crystal, space group, system, method, remark, result
"a-SiO2/(C,Pr)O_x/a-HfO2 (C:Pr = 50:50 in the interlayer)", -, -, ML-DFT-r2SCAN, a learned potential made the glass; this method failed a lab check; the HfO2 is largely crystalline, gate threshold voltage shift -0.567 V
HfTe2–PtS2 monolayer interface, -, -, ML-r2SCAN+rVV10 with HSE06 band edges, this method failed a lab check, electron barrier height 0.68 eV
orthorhombic GeRuO4 (310), Cmmm, -, ML-DFT-r2SCAN, -, surface formation energy 1.45 J/m^2
triclinic MgB3O3(OF)5·F2O (001), P-1, from the bulk band edges, ML-DFT-HSE06, -, valence band maximum below the vacuum level 9.09 eV
tetragonal Sb3V7O25 (211), P4/n, -, an ML model of the study of adsorption in HSE06 (starting from r2SCAN's structures), -, energy of adsorption of OH from the Heyd–Scuseria–Ernzerhof (HSE06) functional 1.59 eV
tetragonal intermetallic Sc4TiCu5 (101), P4/mmm, -, ML-DFT-r2SCAN, -, surface formation energy 1.65 J/m^2
Co3Ga2Si3O12, Ia-3d, at 300 K, ML-r2SCAN+U, -, monoisotopic lattice thermal conductivity 1.86 W/mK
trigonal ordered CaI1.75Br0.25, P3m1, -, ML-r2SCAN+rVV10, -, m_h 1.66 m_0
InBiS3, Pnma, -, ML-r2SCAN+rVV10, without LO-TO splitting, maximum zone-center phonon frequency (no LO-TO splitting) 316 cm-1
monoclinic cesium yttrium telluride Cs3YTe3, C2/m, -, ML-r2SCAN+rVV10, -, m_h 3.4 m_0
trigonal La4Ga2Ge7BiPd6, P-3m1, "vacancy-mediated La self-diffusion, path: the easiest", ML-r2SCAN on a learned potential's paths, -, diffusion barrier 2.82 eV
Fe(110) on LiGaO2(100) (β-NaFeO2 structure), -, -, ML-r2SCAN+rVV10 with HSE06 band edges, -, electron barrier height 1.44 eV